Surrogate-model predictions

[ML-DFT-HSE06] Si, Pd–Sn defect pair (Pd(Si)–Sn(Si)): pair binding energy (Pd(Si)[+2] + Sn(Si)[0] -> (Pd(Si)–Sn(Si))[+2], positive means attraction) = 0.24 eV
[surrogate DFT-HSE06] 4H-SiC, S–Sn defect pair (S(C)–Sn(C)): pair binding energy (Fermi energy at the valence band edge, positive means attraction) = -0.92 eV
[estimated DFT-HSE06] m-HfO2, Ta–Cu defect pair (Ta(Hf)–Cu(i)) (remark: shallow levels aren't counted): E(+1/0) - E_VBM = 4.68 eV
[ML-estimated DFT-HSE06] alpha-Al2O3 [R-3c, #167], Ca–W defect pair (Ca(Al)–W(Al)): pair binding energy (Ca(Al)[-1] + W(Al)[-1] -> (Ca(Al)–W(Al))[-2], positive means attraction) = -0.19 eV
[estimated DFT-HSE06] ZrHfO4 [Pc, #7], Ba–Mg defect pair (Ba(Hf)–Mg(Hf)), an ordered alloy: pair binding energy (Ba(Hf)[-2] + Mg(Hf)[-2] -> (Ba(Hf)–Mg(Hf))[-4], positive means attraction) = -0.29 eV
[ML-predicted DFT-HSE06] wurtzite GaN [P63mc], interstitial Be next to interstitial N (remark: shallow levels aren't counted): E(+3/+2) - E_VBM = 0.14 eV